Estimates, from a fitted model

# ML-estimated band gap [electron volts]; ML-estimated atomic volume [Å³]; ML-estimated highest phonon frequency [meV]
RuSbS = 1.0 18.11 51.5
LaS4P = 3.6 24.1 71.3
tetragonal Cu3As0.3P0.7S4 (I-42m, No. 121) = 1.9 17.79 60.6
LiCd3InS5 = 2.8 23.9 47.0
CuGa0.9In0.1S2 = 2.3 19.04 46.2
Be0.94Mg0.06O = 9.6 7.53 119
Mg1.9Be1.1Sb2 = 0.64 22.9 47.8
InSb2Se4Cl = 1.4 26.8 29.8